Machine-learning estimates (not simulated directly).

Calculations on La3Sc2Sb in Immm with ML-r2SCAN+rVV10 yield a Young's modulus of 63 GPa.
Calculations on cubic Pd3Ni2Zn in Fd-3m with ML-DFT-r2SCAN yield an imaginary part of the interband dielectric function at 1.25 eV of 33.8.